Estimates for ideal, clean interfaces

I$\bar{4}$ ZnIn$_2$Se$_4$(100) deposited on I$\bar{4}$2d CdGeAs$_2$(100) | ML-predicted r²SCAN+rVV10 | work of separation: 0.83 J/m²
Fm-3m Ir(111) on Pm-3m CuAu3(111) | ML-predicted r²SCAN+rVV10 | work of separation: 3.31 J/m²
Pm$\bar{3}$m TiRe(100) deposited on C2/m CuAl(11$\bar{2}$) | ML-predicted r²SCAN+rVV10 | work of separation: 4.28 J/m²
Pm$\bar{3}$m FeNi$_3$(110) deposited on C2/m Ni$_3$Sn$_4$(20$\bar{1}$) | ML-predicted r²SCAN+rVV10 | work of separation: 3.25 J/m²
P6$_3$/mmc TaS$_2$(0001) deposited on Pnma NiSi(111) | ML-predicted r²SCAN+rVV10 | work of separation: 1.71 J/m²
Im$\bar{3}$m Ta(110) deposited on I$\bar{4}$2d AgInSe$_2$(101) | ML-predicted r²SCAN+rVV10 (remark: this method failed a lab check: work of separation) | work of separation: 2.76 J/m²
Fm$\bar{3}$m ZrC(100) deposited on P2$_1$/m Ta$_2$Se$_3$(10$\bar{1}$) | ML-predicted r²SCAN+rVV10 | work of separation: 0.96 J/m²
R$\bar{3}$m HgIn(10$\bar{1}$4) deposited on Cmcm ZrSi$_2$(001) | ML-predicted r²SCAN+rVV10 | work of separation: 1.41 J/m²
Immm Na$_2$PtO$_2$(010) deposited on Ia$\bar{3}$ Pr$_2$O$_3$(110) | ML-predicted r²SCAN+rVV10 | work of separation: 1.28 J/m²
Pm-3n Nb3Ge(100) on R-3m Ba3Nb2O8(0001) | ML-predicted r²SCAN+rVV10 (remark: this method failed a lab check: work of separation) | work of separation: 1.14 J/m²
Im$\bar{3}$m Mo(100) deposited on Pnma GdScO$_3$(001) | ML-predicted r²SCAN+rVV10 (remark: this method failed a lab check: work of separation) | work of separation: 2.59 J/m²
Pm$\bar{3}$m TaIr$_3$(110) deposited on P4$_2$/mnm Ti$_2$N(110) | ML-predicted r²SCAN+rVV10 | work of separation: 5.65 J/m²
Im$\bar{3}$m Ta(110) deposited on P2/c GdTaO$_4$(010) | ML-predicted r²SCAN+rVV10 (remark: this method failed a lab check: work of separation) | work of separation: 1.88 J/m²
Mg(0001)/C(001) (diamond structure) | ML-predicted r²SCAN+rVV10 (remark: this method failed its lab check) | work of separation: 2.37 J/m²
I4$_1$/amd Mo$_2$N(100) deposited on I4/mmm HfH$_2$(101) | ML-predicted r²SCAN+rVV10 | work of separation: 3.23 J/m²
I4/mmm MoSi$_2$(101) deposited on P6/mmm NdGa$_2$(10$\bar{1}$1) | ML-predicted r²SCAN+rVV10 | work of separation: 2.51 J/m²
I4/mcm CoSn2(100) on I41/a SrWO4(101) | ML-predicted r²SCAN+rVV10 (remark: this method failed a lab check: work of separation) | work of separation: 0.46 J/m²
Pm$\bar{3}$m TiRu(110) deposited on Fm$\bar{3}$m Ni(100) | ML-predicted r²SCAN+rVV10 | work of separation: 4.86 J/m²
P6$_3$/mmc Mo$_2$GaC(0001) deposited on P6$_3$/mmc Ti$_2$GaC(0001) | ML-predicted r²SCAN+rVV10 | work of separation: 5.82 J/m²
Pa$\bar{3}$ PdAs$_2$(111) deposited on Fm$\bar{3}$m Na$_2$Se(111) | ML-predicted r²SCAN+rVV10 (remark: this method failed a lab check: work of separation) | work of separation: 0.57 J/m²
Fd-3m ZrMo2(100) on I-4 ZnGa2Se4(100) | ML-predicted r²SCAN+rVV10 (remark: this method failed a lab check: work of separation) | work of separation: 2.81 J/m²
Pm$\bar{3}$m LaCd(100) deposited on Pnma SrNbO$_3$(010) | ML-predicted r²SCAN+rVV10 | work of separation: 3.06 J/m²
Pnnm NiSb2(101) on Fm-3m LiBr(110) | ML-predicted r²SCAN+rVV10 (remark: this method failed a lab check: work of separation) | work of separation: 0.25 J/m²
I4/mmm SrGa4(101) on Cmcm Zr3AlN(001) | ML-predicted r²SCAN+rVV10 | work of separation: 2.59 J/m²